Machine-learning estimates, not calculations

Q: What does surrogate r²SCAN+rVV10 give for cubic RuS2 (100) on top of rhombohedral Al2O3 (11-23)?
A: The ideal work of separation is 0.69 J/m2.

Q: What does surrogate r²SCAN+rVV10 give for bcc Na (111) on top of InSe (0001) (P-6m2) (remark: this method failed a lab check: work of separation)?
A: The ideal work of separation is 0.58 J/m2.

Task: estimate the surrogate r²SCAN+rVV10 result for I4/mmm SnF4(001) on Cc Cu2GeS3(010).
Answer: ideal work of separation 0.18 J/m2

Q: What does surrogate r²SCAN+rVV10 give for SiO2 (100) (P41212) on top of cubic Sc4C3 (110)?
A: The ideal work of separation is 3.47 J/m2.

Task: estimate the surrogate r²SCAN+rVV10 result for cubic BP (110) on top of hexagonal NaO (10-10).
Answer: ideal work of separation 1.35 J/m2

Task: estimate the surrogate r²SCAN+rVV10 result for cubic Ag2O (110) on top of orthorhombic Sc2Te3 (001).
Answer: ideal work of separation 1.53 J/m2

Q: What does surrogate r²SCAN+rVV10 give for Pm-3m YbHg(110) on F-43m ZnS(110) (remark: this method failed a lab check: work of separation)?
A: The ideal work of separation is 1.53 J/m2.

Q: What does surrogate r²SCAN+rVV10 give for hexagonal YB2 (11-20) on top of monoclinic Al2O3 (100) (remark: this method failed a lab check: work of separation)?
A: The ideal work of separation is 1.12 J/m2.

Q: What does surrogate r²SCAN+rVV10 give for P4/nmm HfSiS(001) on P4/nmm LiOH(001) (remark: this method failed a lab check: work of separation)?
A: The ideal work of separation is 0.25 J/m2.

Task: estimate the surrogate r²SCAN+rVV10 result for tetragonal CuAl2 (101) on top of cubic ZrC (100).
Answer: ideal work of separation 2.45 J/m2

Task: estimate the surrogate r²SCAN+rVV10 result for cubic LaRu2 (111) on top of cubic HfB12 (111).
Answer: ideal work of separation 4.97 J/m2

Q: What does surrogate r²SCAN+rVV10 give for cubic AuZn (100) on top of cubic VN (100)?
A: The ideal work of separation is 1.49 J/m2.

Task: estimate the surrogate r²SCAN+rVV10 result for tetragonal Pd4S (001) on top of hexagonal Li3P (0001) (remark: this method failed a lab check: work of separation).
Answer: ideal work of separation 2.11 J/m2

Q: What does surrogate r²SCAN+rVV10 give for δ-ZnCl2 (100) on top of trigonal CaMg2As2 (0001)?
A: The ideal work of separation is 0.84 J/m2.

Task: estimate the surrogate r²SCAN+rVV10 result for hexagonal C (0001) on top of rock-salt LuN (100) (remark: this method failed a lab check: work of separation).
Answer: ideal work of separation 0.47 J/m2

Q: What does surrogate r²SCAN+rVV10 give for P63/mmc AuSn(10-10) on Pm-3m TiRu(111)?
A: The ideal work of separation is 3.46 J/m2.